Output of a DFT surrogate.

Cs5Na2MnSi8 in Pbca
functional: ML-r2SCAN
B0: 17.2 GPa